Output of a DFT surrogate for possibly hypothetical materials (not first-principles results).

With ML-r2SCAN+rVV10, we obtain for amorphous silicon boron oxynitride (Si0.5B0.5O0.949N0.534) (remark: a learned potential made the glass) a formation energy per atom of -2.04 eV per atom.
Calculations on amorphous S0.71Ge0.22Sb0.07 with ML-r2SCAN+rVV10 (remark: a learned potential made the glass) yield a formation energy per atom of -0.20 eV per atom.
With ML-r2SCAN+rVV10, we obtain for amorphous Si0.51B0.27Hf0.14P0.08O1.9 (remark: a learned potential made the glass) a formation energy per atom of -2.90 eV per atom.
Calculations on amorphous Pb0.38Sb0.31Te0.18Se0.13 with ML-r2SCAN+rVV10 (remark: a learned potential made the glass) yield a formation energy per atom of -0.15 eV per atom.
With ML-r2SCAN+rVV10, we obtain for amorphous Zn70Mo30 oxide (remark: a learned potential made the glass) a formation energy per atom of -1.90 eV per atom.
With ML-r2SCAN+rVV10, we obtain for amorphous Si0.41Sr0.4Hf0.19O1.6 (remark: a learned potential made the glass) a formation energy per atom of -3.32 eV per atom.
Calculations on amorphous Se0.54Hf0.38In0.08 with ML-r2SCAN+rVV10 (remark: a learned potential made the glass) yield a formation energy per atom of -1.27 eV per atom.
Calculations on amorphous Se0.83P0.17 with ML-r2SCAN+rVV10 (remark: a learned potential made the glass) yield a formation energy per atom of 0.06 eV per atom.
With ML-r2SCAN+rVV10, we obtain for amorphous Si79Se16Ba5 oxide (remark: a learned potential made the glass) a formation energy per atom of -2.73 eV per atom.
With ML-r2SCAN+rVV10, we obtain for amorphous Hf0.81Ta0.16Zr0.03Ox (remark: a learned potential made the glass) a formation energy per atom of -3.62 eV per atom.
With ML-r²SCAN, we obtain for amorphous Zr0.67Co0.26Ni0.07 (remark: a learned potential made the glass) a formation energy per atom of -0.08 eV per atom.
Calculations on amorphous Lu0.39Mg0.33Al0.28O1.33 with ML-r2SCAN+rVV10 (remark: a learned potential made the glass) yield a formation energy per atom of -3.34 eV per atom.
With ML-r2SCAN+rVV10, we obtain for amorphous N44Al39Zr17 oxide (remark: a learned potential made the glass) a formation energy per atom of -2.44 eV per atom.
Calculations on amorphous Zr0.48La0.28Hf0.2Nb0.04O1.88 with ML-r2SCAN+rVV10 (remark: a learned potential made the glass) yield a formation energy per atom of -3.70 eV per atom.
Calculations on amorphous AlYBOx (Al:Y:B = 61:31:8) with ML-r2SCAN+rVV10 (remark: a learned potential made the glass) yield a formation energy per atom of -3.39 eV per atom.
With ML-r2SCAN+rVV10, we obtain for amorphous Si0.46Nb0.39Al0.15O2.12 (remark: a learned potential made the glass) a formation energy per atom of -2.92 eV per atom.
With ML-r2SCAN+rVV10, we obtain for amorphous aluminum strontium oxynitride (Al0.72Sr0.28O0.652N0.472) (remark: a learned potential made the glass) a formation energy per atom of -2.39 eV per atom.
Calculations on amorphous Ta0.83Al0.13Ti0.04Ox with ML-r2SCAN+rVV10 (remark: a learned potential made the glass) yield a formation energy per atom of -3.06 eV per atom.
Calculations on amorphous zirconium aluminum oxynitride (Zr0.6Al0.4O1.243N0.371) with ML-r2SCAN+rVV10 (remark: a learned potential made the glass) yield a formation energy per atom of -2.99 eV per atom.
Calculations on amorphous C96H4 at 2.555 g/cm³ with ML-r2SCAN+rVV10 (remark: a learned potential made the glass) yield a formation energy per atom of 0.57 eV per atom.
Calculations on amorphous Si30Ge40Te30 with ML-r2SCAN+rVV10 (remark: a learned potential made the glass) yield a formation energy per atom of 0.13 eV per atom.
With ML-r2SCAN+rVV10, we obtain for amorphous C43Si57 at 2.608 g/cm³ (remark: a learned potential made the glass) a formation energy per atom of 0.25 eV per atom.
With ML-r2SCAN+rVV10, we obtain for amorphous Lu47Al39Ti14 oxide (remark: a learned potential made the glass) a formation energy per atom of -3.51 eV per atom.
With ML-r2SCAN+rVV10, we obtain for amorphous Si43H32C25 at 2.251 g/cm³ (remark: a learned potential made the glass) a formation energy per atom of 0.11 eV per atom.